Surrogate-model predictions

Calculations on the Cu3PSe4(010) (Pmn21)/MgGeO3(11-1) (C2/c) interface with surrogate r2SCAN+rVV10 yield a work of separation per unit area of 0.7 J m-2.

Calculations on the YH2(111) (Fm-3m)/KHgF3(100) (Pm-3m) interface with surrogate r2SCAN+rVV10 (remark: this method failed a lab check: work of separation) yield a work of separation per unit area of 4.8 J m-2.

With surrogate r2SCAN+rVV10, we obtain for the Ta3Al2C(100) (P4132)/NdZn(100) (Pm-3m) interface a work of separation per unit area of 3.4 J m-2.

With surrogate r2SCAN+rVV10, we obtain for the Y2C(0001) (R-3m)/Cu2MgSiS4(010) (Pmn21) interface (remark: this method failed a lab check: work of separation) a work of separation per unit area of 1.6 J m-2.

With surrogate r2SCAN+rVV10, we obtain for P-3m1 Sc2C(0001) on P42/mnm TiO2(110) (remark: this method failed a lab check: work of separation) a work of separation per unit area of 3.5 J m-2.

Calculations on BaWO4(101) covered by Ag(001) with surrogate r2SCAN+rVV10 (remark: this method failed a lab check: a work of adhesion's change between two substrates) yield an interface separation energy of 0.5 J m-2.

Calculations on P63/mmc Re(10-11) on P63/mmc Ru(0001) with surrogate r2SCAN+rVV10 yield a work of separation per unit area of 5.8 J m-2.

Calculations on Pm-3m YPd3(100) on Pm-3m ScF3(100) with surrogate r2SCAN+rVV10 (remark: this method failed a lab check: work of separation) yield a work of separation per unit area of 1 J m-2.

Calculations on the ScB2(10-11) (P6/mmm)/GaN(10-10) (P63mc) interface with surrogate r2SCAN+rVV10 (remark: this method failed a lab check: work of separation) yield a work of separation per unit area of 2.2 J m-2.

With surrogate r2SCAN+rVV10, we obtain for Pnnm CrB4(101) on P6322 Ni3N(0001) a work of separation per unit area of 4.3 J m-2.

With surrogate r2SCAN+rVV10, we obtain for P4/mmm TaRu(101) on P42/mnm MoO2(101) a work of separation per unit area of 3.2 J m-2.

With surrogate r2SCAN+rVV10, we obtain for the Cu(110) (Fm-3m)/CaAg(010) (Cmcm) interface a work of separation per unit area of 2.1 J m-2.

With surrogate r2SCAN+rVV10, we obtain for Im-3m Ta(110) on P21212 Pd7Se4(010) a work of separation per unit area of 3.9 J m-2.

Calculations on the ZrTe(10-11) (P-6m2)/Pt(100) (Fm-3m) interface with surrogate r2SCAN+rVV10 yield a work of separation per unit area of 4.1 J m-2.

With surrogate r2SCAN+rVV10, we obtain for the FePt(001) (P4/mmm)/Zr3GeO8(001) (I-42m) interface (remark: this method failed a lab check: work of separation) a work of separation per unit area of 2.3 J m-2.

Calculations on MgCO3(10−14) covered by Ir(111) with surrogate r2SCAN+rVV10 (remark: this method failed a lab check: a work of adhesion's change between two substrates) yield an interface separation energy of 0.6 J m-2.

With surrogate r2SCAN+rVV10, we obtain for the BaMgF4(010) (Cmc21)/PbTiO3(100) (P4mm) interface a work of separation per unit area of 1.1 J m-2.

With surrogate r2SCAN+rVV10, we obtain for the Ru(10-10) (P63/mmc)/FeS2(100) (Pa-3) interface (remark: this method failed a lab check: work of separation) a work of separation per unit area of 2.7 J m-2.

With surrogate r2SCAN+rVV10, we obtain for the TaO2(101) (P42/mnm)/GdScO3(110) (Pnma) interface (remark: this method failed a lab check: work of separation) a work of separation per unit area of 2.6 J m-2.

Calculations on the SrO(100) (Fm-3m)/Cu2S(102) (P43212) interface with surrogate r2SCAN+rVV10 yield a work of separation per unit area of 1 J m-2.

With surrogate r2SCAN+rVV10, we obtain for the TaB2(10-11) (P6/mmm)/KAuO2(011) (Pmmm) interface (remark: this method failed a lab check: work of separation) a work of separation per unit area of 1.6 J m-2.

With surrogate r2SCAN+rVV10, we obtain for the Zr3O(0001) (R-3c)/Sr(0001) (P63/mmc) interface a work of separation per unit area of 1.8 J m-2.

Calculations on the TiSi2(111) (Fddd)/Hf5Si3(10-11) (P63/mcm) interface with surrogate r2SCAN+rVV10 yield a work of separation per unit area of 3.5 J m-2.

Calculations on R-3m BaNiF6(11-20) on Fm-3m Na2Se(111) with surrogate r2SCAN+rVV10 yield a work of separation per unit area of 0.9 J m-2.